# Predictions of a model fitted to DFT for possibly hypothetical materials (not first-principles results)

Within ML-r2SCAN+rVV10, amorphous Bi0.73Ge0.23Ta0.04O1.66 (remark: a learned potential made the glass) is found to have an elastic modulus of 49 GPa.
Zr0.53B0.31Na0.12Fe0.04 glass was studied in ML-r2SCAN (remark: a learned potential made the glass; the modulus is about 15% above a fully relaxed glass's), where its elastic modulus equals 77 GPa.